Machine-learning estimates, not calculations

Task: estimate the ML-estimated r2SCAN+rVV10 result for P63/mcm Y5Ge3(0001) on Fm-3m Al(111).
Answer: work of separation 1.96 J/m²

Task: estimate the ML-estimated r2SCAN+rVV10 result for Cmcm TiSi2(010) on Im-3m Fe(110).
Answer: work of separation 4.55 J/m²

Q: What does ML-estimated r2SCAN+rVV10 give for I4/mmm TiAl3(101) on I4/mcm Nb5Ge3(110)?
A: The work of separation is 4.08 J/m².

Task: estimate the ML-estimated r2SCAN+rVV10 result for Cmcm NbB(010) on P-31c Ti6O(10-10).
Answer: work of separation 4.39 J/m²

Q: What does ML-estimated r2SCAN+rVV10 give for P4/mmm NbRu(110) on Cmcm BaPdS2(010) (remark: this method failed a lab check: work of separation)?
A: The work of separation is 2.34 J/m².

Q: What does ML-estimated r2SCAN+rVV10 give for I4/mcm W5Si3(101) on P21/m MoTe2(001)?
A: The work of separation is 1.38 J/m².

Task: estimate the ML-estimated r2SCAN+rVV10 result for Im-3m Cs(111) on Fd-3m LaNi2(111).
Answer: work of separation 0.59 J/m²

Q: What does ML-estimated r2SCAN+rVV10 give for P42/n Hf3Ge(100) on Pm-3m TbMg(100)?
A: The work of separation is 2.96 J/m².

Q: What does ML-estimated r2SCAN+rVV10 give for Fm-3m VN(100) on Fm-3m NaCl(110) (remark: this method failed a lab check: work of separation)?
A: The work of separation is 0.35 J/m².

Task: estimate the ML-estimated r2SCAN+rVV10 result for Pm-3m NiAl(110) on R-3m NaInSe2(10-11) (remark: this method failed a lab check: work of separation).
Answer: work of separation 0.57 J/m²

Task: estimate the ML-estimated r2SCAN+rVV10 result for Fm-3m Ir2P(111) on Pm-3m TiIr3(110).
Answer: work of separation 4.12 J/m²

Task: estimate the ML-estimated r2SCAN+rVV10 result for I4/mmm Ba2HfS4(110) on F-43m BN(110).
Answer: work of separation 0.58 J/m²

Q: What does ML-estimated r2SCAN+rVV10 give for a Ce(111)/Pd2Si(11−21) (Fe2P type) stack (remark: this method has passed no lab check, and failed one on pairs that react)?
A: The work of separation is 2.91 J/m².

Task: estimate the ML-estimated r2SCAN+rVV10 result for Im-3m Fe(110) on I4/mcm Co2B(101).
Answer: work of separation 4.28 J/m²

Task: estimate the ML-estimated r2SCAN+rVV10 result for Im-3m V(100) on P-3m1 MgBe2N2(0001) (remark: this method failed a lab check: work of separation).
Answer: work of separation 1.84 J/m²

Task: estimate the ML-estimated r2SCAN+rVV10 result for P4/nmm LaOF(001) on Pnma BaH2(100).
Answer: work of separation 1.16 J/m²

Task: estimate the ML-estimated r2SCAN+rVV10 result for Pm-3m ScPd3(100) on Fm-3m LaS(100).
Answer: work of separation 2.42 J/m²

Task: estimate the ML-estimated r2SCAN+rVV10 result for P4/mmm K2PdCl4(111) on P4/mbm RbAlF4(100).
Answer: work of separation 0.36 J/m²

Task: estimate the ML-estimated r2SCAN+rVV10 result for C2/c Cu6Sn5(001) on R3m GeTe(11-20) (remark: this method failed a lab check: work of separation).
Answer: work of separation 1.08 J/m²

Q: What does ML-estimated r2SCAN+rVV10 give for Pnnm CaBr2(100) on P21/c XeF3(10-1)?
A: The work of separation is 0.5 J/m².

Task: estimate the ML-estimated r2SCAN+rVV10 result for Fm-3m PtIn2(110) on F-43m ZnTe(110) (remark: this method failed a lab check: work of separation).
Answer: work of separation 0.9 J/m²

Q: What does ML-estimated r2SCAN+rVV10 give for P63/mmc Tl(0001) on R-3 ZnGeO3(0001) (remark: this method failed a lab check: work of separation)?
A: The work of separation is 0.66 J/m².

Q: What does ML-estimated r2SCAN+rVV10 give for Pm-3m CoAl(100) on P4/mmm MnIr(101)?
A: The work of separation is 5.32 J/m².

Q: What does ML-estimated r2SCAN+rVV10 give for Fm-3m ZrB12(100) on P4/nmm Ta2Se(001)?
A: The work of separation is 0.64 J/m².

Q: What does ML-estimated r2SCAN+rVV10 give for P4/mmm CoPt(001) on C2/m NbAs2(10-1)?
A: The work of separation is 3.03 J/m².

Task: estimate the ML-estimated r2SCAN+rVV10 result for Pnma ThS2(100) on Fd-3m Si(100).
Answer: work of separation 1.42 J/m²

Task: estimate the ML-estimated r2SCAN+rVV10 result for Pm-3m ScPt3(111) on Fm-3m PaAs(100).
Answer: work of separation 3.2 J/m²

Q: What does ML-estimated r2SCAN+rVV10 give for Cmcm ScGe2(010) on I4/mmm Gd2BiO2(103)?
A: The work of separation is 1.65 J/m².

Q: What does ML-estimated r2SCAN+rVV10 give for Im-3m Ir3Ge7(110) on I4/mcm Nb5Ge3(110)?
A: The work of separation is 3.59 J/m².

Task: estimate the ML-estimated r2SCAN+rVV10 result for Im-3m Li(111) on I4/mmm TiGa3(101).
Answer: work of separation 2.1 J/m²

Q: What does ML-estimated r2SCAN+rVV10 give for P6/mmm ThNi2(0001) on Fm-3m LaMg3(111)?
A: The work of separation is 3.31 J/m².

Task: estimate the ML-estimated r2SCAN+rVV10 result for I41/amd Sn(110) on P63/mmc MnBi(10-10).
Answer: work of separation 1.13 J/m²